Estimates only: a machine-learned model predicted what each named method would give, and no value below is a calculation or measurement. Some random noise has been added.

Question: For the Be5Au/Si(110) heterointerface hosting one B atom in place of a host Si atom (remark: an idealized interface), what is the segregation energy (dopant energy at the best interface site minus that inside the semiconductor) in ML-estimated r2SCAN? Answer: about -0.72 eV.
The ML-estimated r2SCAN prediction for the segregation energy (minimum dopant energy over interface sites minus its energy within the semiconductor) of As occupying one Si site at the boundary between SiGe(110) and a film of PdSi (remark: an idealized interface) is -0.6 eV.
Entry for a single vanadium interstitial at the boundary between Ge(110) and a film of CaSi (remark: an idealized interface): ML-estimated r2SCAN minimum segregation energy (interface minus semiconductor interior, at the most favourable site) = about -1.51 eV.
For Zn on a host lattice site at the Si(001) face beneath a layer of TiB (remark: an idealized interface), the ML-estimated r2SCAN interfacial dopant segregation energy is -1.5 eV.
For N at a site normally held by Si at the junction of Ru2Si and SiGe(001) (remark: an idealized interface), we find the ML-estimated r2SCAN segregation energy (best interface site versus semiconductor bulk, negative values favour pile-up) to be -2.1 eV.
Estimated segregation energy per dopant atom for C occupying one Si site at the interface of Y2Au on SiGe(110) (remark: an idealized interface) (ML-estimated r2SCAN): about -0.7 eV.
